Surrogate-model predictions

We ran surrogate r2SCAN+rVV10 on tetragonal Ni₃P(110)/tetragonal MnGa(001) and found that its work of separation W_sep is 3.39 J m-2.

When tetragonal Pt₂Si(112)/tetragonal Sr₃Ti₂O₇(001) is calculated with surrogate r2SCAN+rVV10 (remark: this method failed a lab check: work of separation), the work of separation W_sep is 1.15 J m-2.

When hexagonal Mo₂GaC(0001)/anti-K2NiF4-type Ca₄P₂O(101) is calculated with surrogate r2SCAN+rVV10 (remark: this method failed a lab check: work of separation), the work of separation W_sep is 2.21 J m-2.

When R-3m PtCoO2(01-12) on P-3m1 Hf2N2S(0001) is calculated with surrogate r2SCAN+rVV10 (remark: this method failed a lab check: work of separation), the work of separation W_sep is 2.08 J m-2.

When InSe(0001) (P6₃/mmc)/hexagonal BeO(10-10) is calculated with surrogate r2SCAN+rVV10, the work of separation W_sep is 0.29 J m-2.

We ran surrogate r2SCAN+rVV10 on face-centered cubic Pt(110)/rhombohedral MgCN₂(01-12) (remark: this method failed a lab check: work of separation) and found that its work of separation W_sep is 0.92 J m-2.

When Pm-3m YbIn(111) on Fm-3m K2O(110) is calculated with surrogate r2SCAN+rVV10 (remark: this method failed a lab check: work of separation), the work of separation W_sep is 1.28 J m-2.

We ran surrogate r2SCAN+rVV10 on Fm-3m DyH2(110) on Im-3m Mo(110) and found that its work of separation W_sep is 2.46 J m-2.